These calculated values have been blurred a little, so none is exact.

For the (2+/+) double donor level above the valence band of Hf on Al's site next to Zr on Al's site in wurtzite AlN (P63mc), approximate PBE0 yields 3.69 eV.
The entry for Zn<sub>Ga</sub>–C<sub>N</sub> in hexagonal gallium nitride records the approximate DFT (r2SCAN) (4+/-) transition level above the valence band as 0.60 eV.
Approximate hybrid DFT (HSE06) | Mg on Al's site next to Zn on Al's site in wurtzite AlN (P63mc) | (-/2-) double acceptor level above the valence band | 1.8 eV
Here the (2-/3-) triple acceptor level above the valence band for N on O's site next to a vacancy of Al in θ-Al2O3 (C2/m) (remark: N_O–v_Al(-3) may not be converged; N_O–v_Al can rearrange into a lower defect) is given by approximate DFT (r2SCAN) as 2.4 eV.
If approximate hybrid DFT (HSE06) is used for F<sub>i</sub>–F<sub>O</sub> in IGZO (P2/m, compositionally ordered alloy), the resulting (2+/+) double donor level above the valence band is 0.1 eV.
Evaluating the (-/2-) double acceptor level above the valence band for La<sub>Hf</sub>–La<sub>Hf</sub> in hafnon (hafnium silicate) with approximate PBE0 gives 0.93 eV.
The approximate DFT (r2SCAN) prediction for the (7+/5+) transition level above the valence band of N on O's site in anatase TiO2 (I41/amd) (remark: the host may rearrange around N_O(+7); N_O(+7) may not be converged) is about 1.09 eV.
At the approximate hybrid DFT (HSE06) level, the (2+/+) double donor level above the valence band for Fe<sub>Al</sub> in corundum (alumina) is 0.7 eV.
The entry for H<sub>i</sub>–La<sub>Zr</sub> in monoclinic zirconia (P2<sub>1</sub>/c) records the approximate PBE0 (0/2-) transition level above the valence band as about 4.15 eV.
System: Ti<sub>Hf</sub>–Mg<sub>Hf</sub> in HZO (Pc, compositionally ordered alloy); functional: approximate PBE0; (2-/3-) triple acceptor level above the valence band: about 4.84 eV.
System: Al on Ga's site next to interstitial O in β-Ga2O3 (C2/m); functional: approximate hybrid DFT (HSE06); (0/2-) transition level above the valence band: about 3.15 eV.
